Surrogate-model predictions

corundum (aluminum oxide), titanium incorporated on the aluminum sublattice next to a manganese interstitial (Ti_Al–Mn_i)
functional: ML-predicted DFT-HSE06
remark: shallow levels aren't counted
(+/0) level's depth below the conduction band minimum: 3.02 eV

4H-silicon carbide, cobalt incorporated on the silicon sublattice next to scandium incorporated on the carbon sublattice (Co_Si–Sc_C)
functional: estimated DFT-HSE06
association energy for (Co_Si–Sc_C)⁰ formed from Co_Si⁰ + Sc_C⁰ (positive means attraction): 2.3 eV

baddeleyite-type hafnia, strontium incorporated on the hafnium sublattice next to an iron interstitial (Sr_Hf–Fe_i)
functional: ML-DFT-HSE06
association energy for neutral pair from neutral constituents (positive means attraction): 4.95 eV

monoclinic zirconium dioxide, calcium incorporated on the zirconium sublattice next to indium incorporated on the zirconium sublattice (Ca_Zr–In_Zr)
functional: surrogate DFT-HSE06
association energy for Fermi level in the middle of the gap (positive means attraction): -0.27 eV